These calculated values have been blurred a little, so none is exact.

For reference, the approximate HSE06 hybrid DFT binding energy (positive if they attract) (between neutral defects) for a Si substitutional on In adjacent to a Ti substitutional on In in bixbyite In$_2$O$_3$ (Ia$\bar{3}$) is about 0.0 eV.
According to approximate HSE06 with spin–orbit coupling, the segregation energy from the bulk for S_Ge in the amorphous layer of the a-Ti$_{0.50}$(Si,Ge)0.50/Si$_{0.5}$Ge$_{0.5}$ contact (sample 1, site 6, neighbors: 3 Ti + 4 Ge) equals about -2.29 eV.
For the transition level below conduction band (+1/-1) of a N substitutional on O adjacent to a N substitutional on O in InGaZnO$_4$ (P2/m, modeled as an ordered alloy), approximate HSE06 hybrid DFT yields about 1.2 eV.
As for Cl on S's site next to Cl on S's site in 2H-WS2 (P63/mmc) (remark: Cl_S–Cl_S(+2) has its parts in two layers), the binding energy (positive if they attract) (Fermi level at mid-gap) with approximate HSE06 hybrid DFT comes out at 0.3 eV.
Approximate PBE0 transition level above valence band (0/-1) for Al on Zr's site next to a vacancy of O in HfZrO4 (Pc, an ordered alloy): about 4.44 eV.
The short answer is that the approximate r2SCAN meta-GGA segregation energy (from the interior of Si0.75Ge0.25) for the Si$_{0.75}$Ge$_{0.25}$/Si(001) heterostructure with an interfacial Ge or Si atom replaced by Mg (at a coverage of 1.69 × 10¹⁴ atoms cm⁻²) (remark: the alloy is an ordered stand-in) is 0.07 eV.
For the binding energy (positive if they attract) (Al_Hf(-1) + Si_Hf(-2) → Al_Hf–Si_Hf(-3)) for an Al substitutional on Hf adjacent to a Si substitutional on Hf in HfZrO$_4$ (Pc, modeled as an ordered alloy) (remark: some electrons of Al_Hf–Si_Hf(-3) may be the host's own; some electrons of Si_Hf(-2) may be the host's own), the approximate PBE0 value is about 0.28 eV.
Note that the approximate dielectric-dependent hybrid with spin–orbit coupling hole barrier from the first layer into the second for KNbO3/KTa0.5Nb0.5O3 on SrTiO3(001) is 0.21 eV.
As for hexagonal MoTe$_2$ (0001) on an YVO$_4$ (100) substrate, the work of separation with approximate r²SCAN+rVV10 comes out at about 0.12 J/m².
Applied to interstitial Co diffusion in bulk 2H-WS$_2$ (+1 charge state, unpaired electrons: 2), approximate r2SCAN meta-GGA gives the migration barrier (within the (0 0 1) plane) as about 0.56 eV.
Based on approximate r²SCAN+rVV10 with HSE06 band edges, the conduction offset (film less substrate) for monoclinic HfO$_2$ (10$\bar{1}$)/AlInN$_2$ (110) [wurtzite (10-10)] is estimated at about 2.17 eV.
The short answer is that the approximate r2SCAN meta-GGA activation energy of diffusion for Ag-vacancy-assisted migration of Ag-site Au in fcc Ag is 1.73 eV.
